Estimated by a model fitted to DFT

According to ML-HSE06, the first-neighbour pair formed by B occupying one Si site and K occupying one Si site in zinc-blende SiGe (an ordered alloy) has a complex binding energy for total charge -1 of 0.57 eV. At the surrogate HSE06 level, an extra H atom between lattice sites immediately neighbouring the Li interstitial in silicon shows a binding energy (Fermi level at the valence band's top) of -0.31 eV. At the estimated HSE06 level, a N_C substitution paired with interstitial Ni in C (Fd-3m) shows a binding energy (positive if they attract) (between neutral defects) of 2.05 eV. At the surrogate HSE06 level, a missing O atom next to a Li interstitial in monoclinic HfO2 shows a binding energy (Fermi level at mid-gap) of -0.17 eV. According to surrogate HSE06, one Na atom in place of a host Ga atom with a single Ti atom replacing Ga as its nearest neighbour in β-Ga2O3 (C2/m) (remark: shallow levels aren't counted) has a +1/0 level relative to the VBM of 0.78 eV. At the ML-HSE06 level, the nearest-neighbour configuration of substitutional Zn on the Al site and a single Fe atom replacing Al in w-AlN shows an association energy for Fe_Al(-1) + Zn_Al(-1) → Fe_Al–Zn_Al(-2) of -0.49 eV. At the ML-predicted r2SCAN level, Cr_Ta with a neighbouring V_Ta in TaC (rock-salt) shows a migration energy of 4.71 eV. At the ML-predicted HSE06 level, the nearest-neighbour pair of the F_i defect and a single Mg atom replacing Si in 4H-SiC (P63mc) shows a reaction energy gain for Mg_Si(0) + F_i(+1) → Mg_Si–F_i(+1) of 1.86 eV. According to ML-HSE06, Zr migration by the interstitial mechanism in GaP (F-43m) (zinc-blende, charge +4) has a kinetic barrier to long-range diffusion of 2.39 eV. According to ML-predicted HSE06, Sn on the In site beside Fe at a Zn site in crystalline InGaZnO4, with Ga and Zn ordered in rows (remark: shallow levels aren't counted) has a transition level above valence band (+2/+1) of 1.81 eV. At the estimated HSE06 level, Al on In's site next to Na on In's site in bixbyite In2O3 (remark: shallow levels aren't counted) shows a (+1/0) level measured from the valence band maximum of 0.62 eV. At the ML-HSE06 level, the W_Zn-Be_i complex in zinc-blende ZnSe shows a binding energy evaluated at mid-gap of 0.12 eV. According to ML-predicted HSE06, Ti on O's site next to interstitial Fe in rutile TiO2 (P42/mnm) (remark: shallow levels aren't counted) has a +1/0 level, VBM-referenced of 3.05 eV. According to ML-r2SCAN, Ca on B moving with a neighbouring V_B with charge -4 in cubic BN has a migration enthalpy of 3.56 eV. According to surrogate HSE06, a Co atom at an interstitial site beside In substituting for Be in wurtzite BeO (P63mc) (remark: shallow levels aren't counted) has a position of the 0/-1 level above the VBM of 7.77 eV. According to ML-estimated HSE06, C at a Ge site paired with Cl substituting for O in quartz-type GeO2 has a binding energy (positive if they attract) (C_Ge(0) + Cl_O(0) → C_Ge–Cl_O(0)) of 1.35 eV.